Surrogate-model predictions

ML-predicted r2SCAN+rVV10 predicts that Fe (110) [Im3̄m] on a BaAl₂O₄ (0001) [P6₃22] substrate (remark: this method failed a lab check: work of separation) has an ideal work of separation of 1.31 J/m^2.
ML-predicted r2SCAN+rVV10 predicts that I4/m Ti5Te4(100) on I4/mcm Nb5Si3(101) has an ideal work of separation of 1.79 J/m^2.
ML-predicted r2SCAN+rVV10 gives MoP₂ (010) [Cmc2₁] on a TaB₂ (0001) [P6/mmm] substrate an ideal work of separation of 3.24 J/m^2.
ML-predicted r2SCAN+rVV10 gives LaMg₂ (100) [Fd3̄m] on a Ta (110) [Im3̄m] substrate an ideal work of separation of 2.57 J/m^2.
ML-predicted r2SCAN+rVV10 gives Sc₃InN (110) [Pm3̄m] on a PrH₂ (110) [Fm3̄m] substrate an ideal work of separation of 1.41 J/m^2.
ML-predicted r2SCAN+rVV10 gives C2/m Pt3Si(110) on P-3m1 La2O2Se(0001) (remark: this method failed a lab check: work of separation) an ideal work of separation of 1.47 J/m^2.
ML-predicted r2SCAN+rVV10 gives Ni₃Se₂ (101̄1) [R32] on a SrCaGe (100) [Pnma] substrate (remark: this method failed a lab check: work of separation) an ideal work of separation of 1.17 J/m^2.
ML-predicted r2SCAN+rVV10 predicts that NbTe₄ (100) [P4/mcc] on a NiSi (011) [Pnma] substrate has an ideal work of separation of 0.88 J/m^2.
ML-predicted r2SCAN+rVV10 gives LaPb₃ (111) [Pm3̄m] on a CaAgP (0001) [P6̄2m] substrate (remark: this method failed a lab check: work of separation) an ideal work of separation of 0.85 J/m^2.
ML-predicted r2SCAN+rVV10 gives P6/mmm ZrB2(10-11) on P-4m2 Ga2AsP(100) [zincblende (110)] (remark: this method failed a lab check: work of separation) an ideal work of separation of 1.88 J/m^2.
ML-predicted r2SCAN+rVV10 predicts that TiRe (100) [Pm3̄m] on an Ag₃Sn (021) [Pmmn] substrate has an ideal work of separation of 3.46 J/m^2.
ML-predicted r2SCAN+rVV10 predicts that Sr₂TiO₄ (001) [I4/mmm] on a Sr₂Ta₂O₇ (010) [Cmcm] substrate has an ideal work of separation of 1.18 J/m^2.
ML-predicted r2SCAN+rVV10 gives Pa (110) [I4/mmm] on a MgF₂ (101) [P4₂/mnm] substrate (remark: this method failed a lab check: work of separation) an ideal work of separation of 1.2 J/m^2.
ML-predicted r2SCAN+rVV10 gives Ag (110) [Fm3̄m] on a Ta₃B₂ (110) [P4/mbm] substrate an ideal work of separation of 2.89 J/m^2.
ML-predicted r2SCAN+rVV10 gives Fe₃Al (110) [Fm3̄m] on a VIr₃ (100) [Pm3̄m] substrate an ideal work of separation of 5.36 J/m^2.
ML-predicted r2SCAN+rVV10 gives Nb (110) [Im3̄m] on a Cr (100) [Im3̄m] substrate an ideal work of separation of 3.31 J/m^2.
ML-predicted r2SCAN+rVV10 predicts that GdSb (100) [Fm3̄m] on a TaN (100) [Fm3̄m] substrate has an ideal work of separation of 1.9 J/m^2.
ML-predicted r2SCAN+rVV10 predicts that Pd (001)/B-terminated YB₂ (0001) (remark: this method has passed no lab check, and failed one on pairs that react) has an ideal work of separation of 5.12 J/m^2.
ML-predicted r2SCAN+rVV10 gives NiBr₂ (0001) [R3̄m] on an AgGaTe₂ (101) [I4̄2d] substrate an ideal work of separation of 0.22 J/m^2.
ML-predicted r2SCAN+rVV10 gives CaBr₂ (010) [Pnnm] on a BP (100) [F4̄3m] substrate an ideal work of separation of 0.35 J/m^2.
ML-predicted r2SCAN+rVV10 predicts that ThP (100) [Fm3̄m] on a LiGa (110) [Fd3̄m] substrate has an ideal work of separation of 1.18 J/m^2.
ML-predicted r2SCAN+rVV10 predicts that Fd-3m PrMg2(100) on P42/mnm MgH2(110) (remark: this method failed a lab check: work of separation) has an ideal work of separation of 1.29 J/m^2.
ML-predicted r2SCAN+rVV10 predicts that Re (0001)/MoN (0001) (remark: this method has passed no lab check, and failed one on pairs that react) has an ideal work of separation of 4.11 J/m^2.
ML-predicted r2SCAN+rVV10 gives I4/m Ba2CaWO6(110) on F-43m ZnTe(100) an ideal work of separation of 1.19 J/m^2.